1. La₂O₂Se (lanthanum oxyselenide) (P3̄m1, no. 164): ML-DFT (r2SCAN) highest longitudinal phonon frequency at gamma 486 cm-1
2. La6Ge3Se14 (P3): ML-r2SCAN+rVV10 highest longitudinal phonon frequency at gamma 296 cm-1
3. CsCuMoS4 (I-4): ML-r2SCAN+rVV10 highest longitudinal phonon frequency at gamma 480 cm-1
4. BaZn(CN₂)₂ (Pbca, no. 61): ML-DFT (r2SCAN) highest longitudinal phonon frequency at gamma 2238 cm-1
5. LuAc2AlO6 (R-3): ML-DFT (r2SCAN) highest longitudinal phonon frequency at gamma 698 cm-1
6. Sr(BF₄)F (C2/c, no. 15): ML-DFT (r2SCAN) highest longitudinal phonon frequency at gamma 1155 cm-1
7. Fe₂W₇O₁₀ (R3̄m, no. 166): ML-r2SCAN+U highest longitudinal phonon frequency at gamma 720 cm-1
8. C₈H₁₆Au₂N₈Nb (C2/m, no. 12): ML-r2SCAN+rVV10 highest longitudinal phonon frequency at gamma 3454 cm-1
9. C₁₀H₈CoN₆O₄Cr₂ (P1̄, no. 2): ML-r2SCAN+rVV10 highest longitudinal phonon frequency at gamma 3219 cm-1
10. Ba₂SrInBiSe₆ (R3̄c, no. 167): ML-r2SCAN+rVV10 highest longitudinal phonon frequency at gamma 217 cm-1
11. CsBGe₂O₆ (C2/c, no. 15): ML-r2SCAN+U highest longitudinal phonon frequency at gamma 1103 cm-1
12. SrGa2O4 (P4122): ML-DFT (r2SCAN) highest longitudinal phonon frequency at gamma 791 cm-1
13. CdMn3Te4 (P-4m2): ML-r2SCAN+rVV10 highest longitudinal phonon frequency at gamma 212 cm-1
14. YMgGa3O7 (Cmme): ML-DFT (r2SCAN) highest longitudinal phonon frequency at gamma 837 cm-1
15. Sr₂AlSbTe₅ (Cmc2₁, no. 36): ML-r2SCAN+rVV10 highest longitudinal phonon frequency at gamma 352 cm-1
16. LiPr₂OsO₆ (P2₁/c, no. 14): ML-r2SCAN+U highest longitudinal phonon frequency at gamma 695 cm-1
17. Y₂TeSF₂ (P4mm, no. 99): ML-DFT (r2SCAN) highest longitudinal phonon frequency at gamma 404 cm-1
18. CoTa2O6 (Pbcn): ML-r2SCAN+U highest longitudinal phonon frequency at gamma 881 cm-1
19. CaRuGa₂O₆ (R3, no. 146): ML-r2SCAN+U highest longitudinal phonon frequency at gamma 693 cm-1
20. Mg3BiCF13 (P42/nmc): ML-DFT (r2SCAN) highest longitudinal phonon frequency at gamma 1181 cm-1
21. Ba₂PbO₄ (barium orthoplumbate) (Pbam, no. 55): ML-DFT (r2SCAN) highest longitudinal phonon frequency at gamma 514 cm-1
22. BaCu(RuO3)2 (C2/c): ML-DFT (r2SCAN) highest longitudinal phonon frequency at gamma 699 cm-1
23. Ag2HgSiS4 (P2): ML-DFT (r2SCAN) highest longitudinal phonon frequency at gamma 541 cm-1
24. Mn₂Sc(PO₄)₃ (C2/c, no. 15): ML-r2SCAN+U highest longitudinal phonon frequency at gamma 1243 cm-1